Surrogate-model predictions

At the surrogate HSE06 level, interstitial As diffusion in YF3 (space group Pnma) (orthorhombic, charge +3) shows an activation energy for migration of 1.7 eV.
According to estimated r2SCAN, Lu in interstitial configuration carrying total charge +3 in GaAs (zinc-blende) has a long-range migration barrier of 1.61 eV.
According to ML-estimated HSE06, a complex of Na on the B site and a Sc_B substitution in cubic BN has a binding energy with pair and constituents neutral of 1.11 eV.
According to surrogate HSE06, the Co_i-H_i pair in zinc-blende SiGe (an ordered alloy) (remark: shallow levels aren't counted) has a transition level above valence band (+2/0) of 0.03 eV.
According to ML-estimated HSE06, substitutional Mg on the Hf site with a single Lu atom replacing Hf as its nearest neighbour in monoclinic HfO2 has a binding energy associated with Lu_Hf(-1) + Mg_Hf(0) → Lu_Hf–Mg_Hf(-1) of 0.4 eV.
According to ML-estimated HSE06, interstitially diffusing N in charge state -1 in bixbyite Y2O3 has a rate-limiting migration barrier of 1.63 eV.
According to ML-predicted HSE06, Al substituting for Mg paired with S replacing an O atom in rock-salt MgO has a binding energy, neutral complex from neutral partners of 0.26 eV.
According to surrogate HSE06, a missing C atom beside Ag substituting for C in C (space group Fd-3m) (remark: shallow levels aren't counted) has a CBM-referenced depth of ε(-3/-4) of 0.25 eV.
According to ML-predicted HSE06, the Sn-on-Si substitution with substitutional Be on the C site as its nearest neighbour in 4H-SiC (remark: shallow levels aren't counted) has a -1/-2 charge-state transition energy above the VBM of 1.83 eV.
According to ML-HSE06, a nearest-neighbor pair of substitutional Zn on the In sublattice and S on the As site in CuAu-I ordered InGaAs2 (space group P-4m2) (an ordered alloy) has a binding energy of the neutral pair of 1.02 eV.
According to ML-HSE06, substitutional germanium on the hafnium sublattice next to scandium replacing a zirconium atom in HfZrO4 (space group Pc) (an ordered alloy) has a binding energy (positive if they attract) (Fermi level at mid-gap) of 0.13 eV.
At the ML-r2SCAN level, Ge_int in the -2 charge state in zinc-blende ZnTe shows a migration barrier of 0.85 eV.
According to surrogate HSE06, a Zr_Cd substitution beside a Br_Te substitution in zinc-blende CdTe has an association energy for Br_Te(+1) + Zr_Cd(+2) → Br_Te–Zr_Cd(+3) of -0.6 eV.
At the ML-predicted HSE06 level, one Cd atom in place of a host La atom next to Ta on the Al sublattice in rhombohedral LaAlO3 (space group R-3c) (remark: shallow levels aren't counted) shows a thermodynamic charge transition level (+2/+1) from the valence band of 0.23 eV.
According to ML-estimated HSE06, In in place of one Zr atom next to substitutional Sr on the Zr sublattice in monoclinic ZrO2 (space group P21/c) has a binding energy for In_Zr(-1) + Sr_Zr(-2) → In_Zr–Sr_Zr(-3) of -0.23 eV.
According to surrogate HSE06, a nearest-neighbor pair of an iron atom at an interstitial site and strontium in place of one boron atom in c-BAs has a binding energy (positive if they attract) (between neutral defects) of 1.17 eV.